Machine-learning estimates, not calculations

A Mn_i-K_Si pair in diamond cubic Si was studied in estimated HSE, where its binding energy (positive if they attract) (K_Si(-1) + Mn_i(+1) → K_Si–Mn_i(0)) equals 1.99 eV. Within ML-predicted HSE, a Ga_i-Ba_Ga pair in wurtzite GaN (P6_3mc) is found to have a binding energy (positive if they attract) (Ba_Ga(-1) + Ga_i(+3) → Ba_Ga–Ga_i(+2)) of 2.81 eV. Within ML-predicted HSE, Lu on C's site next to W on C's site in 4H-SiC (P63mc) is found to have a binding energy (positive if they attract) (Lu_C(-1) + W_C(0) → Lu_C–W_C(-1)) of 0.55 eV. A Sb_Si-Lu_Si pair in α-quartz SiO2 was studied in ML-predicted HSE (remark: shallow levels aren't counted), where its transition level below conduction band (+2/+1) equals 7.67 eV. A Sn_Al-C_Al pair in α-Al2O3 was studied in surrogate HSE (remark: shallow levels aren't counted), where its transition level above valence band (+1/0) equals 4.43 eV. A Mn_i-N_O pair in ferroelectric orthorhombic HfO2 was studied in ML-predicted HSE (remark: shallow levels aren't counted), where its transition level above valence band (-2/-3) equals 5.78 eV. Within estimated HSE, a Zn_Al-Ag_Al pair in wurtzite AlN (P6_3mc) is found to have a binding energy (positive if they attract) (Ag_Al(-1) + Zn_Al(-1) → Ag_Al–Zn_Al(-2)) of -0.25 eV. A V_Zr-Fe_Zr pair in m-ZrO2 was studied in estimated HSE, where its binding energy (positive if they attract) (between neutral defects) equals 0.51 eV. Within ML-predicted HSE, Ge on Hf's site next to N on O's site in HfZrO4 (Pc) (an ordered alloy) (remark: shallow levels aren't counted) is found to have a transition level above valence band (+3/+1) of 2.05 eV. Within ML-HSE, Fe on Sc's site next to a vacancy of Sc in cubic Sc2O3 (Ia-3) is found to have a binding energy (positive if they attract) (between neutral defects) of 0.57 eV. A N_i-Zr_Ga pair in monoclinic Ga2O3 was studied in surrogate HSE (remark: shallow levels aren't counted), where its transition level above valence band (+2/+1) equals 1.82 eV. A Si_Hf-Na_Hf pair in hafnon (HfSiO4) was studied in ML-HSE (remark: shallow levels aren't counted), where its transition level above valence band (-3/-4) equals 6.2 eV. A H_i-Be_La pair in hexagonal La2O3 was studied in surrogate HSE, where its binding energy (positive if they attract) (between neutral defects) equals 4.84 eV. S on C's site next to interstitial N in C (Fd-3m) was studied in estimated HSE (remark: shallow levels aren't counted), where its transition level above valence band (+1/0) equals 3.53 eV. A Li_i-Be_B pair in BN (F-43m) was studied in estimated HSE, where its binding energy (positive if they attract) (Fermi level at mid-gap) equals 1.25 eV.